# ML estimates (not simulated directly)

formula; symmetry; theory; remark; highest Γ-point phonon frequency [1/cm]
CH5MnO4P; Pnma; ML-r2SCAN+rVV10; without LO-TO splitting; 3595
AgGaSiTe4; I-4; ML-r2SCAN+rVV10; without LO-TO splitting; 345
Cl2OS; P21; ML-r2SCAN+rVV10; without LO-TO splitting; 1055
GdGe2Lu3Mo2O16; C2/c; ML-DFT (r2SCAN); without LO-TO splitting; 900
Ba2CrO6V; Fm-3m; ML-r2SCAN+U; without LO-TO splitting; 716
Al2Nd6O20SSr3Zn2; P63; ML-r2SCANh; without LO-TO splitting; 943
KZrSnF7; Pmna; ML-PBE0; without LO-TO splitting; 575
CaCoF6Mg; P-31c; ML-r2SCAN+U; without LO-TO splitting; 514
C14H28N4O18S2V2; P-1; ML-r2SCAN+rVV10; without LO-TO splitting; 3553
AsLa3S3Sb2Te6; Cc; ML-DFT (r2SCAN); without LO-TO splitting; 295
Cs3GePdS5; C222; ML-r2SCAN+rVV10; without LO-TO splitting; 431
AgGa4Se7Si2Y; C2; ML-DFT (r2SCAN); without LO-TO splitting; 455